Neither calculated nor measured, every value below is a machine-learned model's estimate of what the named method would find. Some random noise has been added.

Modelling the defect in diamond-cubic Ge (#227) made by adding one Hf atom in an interstitial position to a vacancy decorated with two In on adjacent substitutional sites (remark: all defects neutral) with ML-hybrid DFT (HSE06), one finds that the incremental interstitial binding energy is 2.2 eV.
For the interstitial-to-cluster binding energy for an interstitial vanadium atom trapped by a complex of one vacancy and three P on adjoining lattice sites in Si (silicon) (remark: all defects neutral), the ML-hybrid DFT (HSE06) value is about 2.76 eV.
Modelling the complex formed by substitutional Sr and substitutional Ga in diamond cubic Si with ML-hybrid DFT (HSE06), one finds that the binding energy E_b (positive means attraction) for neutral defects is 0.7 eV.
Property: stepwise interstitial binding energy; system: a vacancy whose nearest neighbours include three N in diamond cubic elemental silicon with the O interstitial attached (remark: all defects neutral); ML-hybrid DFT (HSE06) value: 0.73 eV.
The ML-hybrid DFT (HSE06) result for the interstitial detachment energy (cost of moving the added interstitial far from the cluster, all species neutral) of an interstitial Ag atom held at a vacancy with one Sn on neighbouring lattice sites in Ge (germanium) is 2.8 eV.
For a system consisting of a Ta–La defect pair (Ta<sub>Si</sub>–La<sub>Si</sub>) in diamond cubic silicon, the ML-hybrid DFT (HSE06) binding energy for neutral pair from neutral constituents (energy released on pairing) is about 3.91 eV.
In the ML-hybrid DFT (HSE06) description of the SnV cluster in α-germanium with an interstitial W atom attached (remark: all defects neutral), the incremental interstitial binding energy is 2.86 eV.
The ML-hybrid DFT (HSE06) prediction for the trapping energy (energy released when the neutral cluster binds one more neutral interstitial) of the SbV complex in diamond cubic silicon with an extra Mo atom between lattice sites attached is 3.1 eV.
In ML-hybrid DFT (HSE06), the pairing energy for neutral defects (energy cost of separating the pair) associated with Cu_Ge-Hf_Ge in germanium (Ge) is 1.0 eV.
The capture energy (drop in energy on adding one neutral interstitial to the neutral cluster) for interstitial Ti held at a vacancy decorated with one Si on adjacent substitutional sites in diamond-cubic Ge (Fd-3m), according to ML-hybrid DFT (HSE06), is 3.3 eV.
The ML-hybrid DFT (HSE06) prediction for the interstitial binding energy (relative to the existing neutral cluster and a distant neutral interstitial, positive if bound) of Si containing one Sc atom in an interstitial position attached to a vacancy whose nearest neighbours include one Sn is 2.59 eV.
Turning to an extra W atom between lattice sites added to a vacancy decorated with four B on adjacent substitutional sites in germanium (Ge), the ML-hybrid DFT (HSE06) incremental binding energy (separate cluster and interstitial minus the combined complex, all neutral) amounts to about 5.3 eV.
The table lists the ML-hybrid DFT (HSE06) interstitial detachment energy (cost of moving the added interstitial far from the cluster, all species neutral) for Zr at an interstitial site held at a single Ga3V defect in diamond cubic elemental silicon (Fd-3m, no. 227) as about 1.56 eV.
We consider the W interstitial attached to a cluster of one Te substituted next to a vacancy in diamond-cubic Ge, for which the ML-hybrid DFT (HSE06) interstitial binding energy (relative to the existing neutral cluster and a distant neutral interstitial, positive if bound) is 2.7 eV.
The ML-hybrid DFT (HSE06) number for the neutral-interstitial binding energy of an interstitial Pt atom held at the Sb2V complex in Ge is about 3.23 eV.
The value we adopt for the ML-hybrid DFT (HSE06) pair binding energy (neutral defects, energy released on pairing) of the complex formed by a substitutional Pt impurity and a Cr interstitial defect in elemental silicon-I is about 2.05 eV.
ML-hybrid DFT (HSE06) puts the complex binding energy (neutral defects, positive = bound) for a substitutional manganese atom neighboring a zinc interstitial (Mn$_\text{Ge}$–Zn$_\text{i}$) in germanium (Ge) at 2.1 eV.
If ML-hybrid DFT (HSE06) is used for Mg on Ge's site next to W on Si's site in zinc-blende SiGe (F-43m, an ordered alloy), the resulting binding energy (positive if they attract) (between neutral defects) is 1.8 eV.
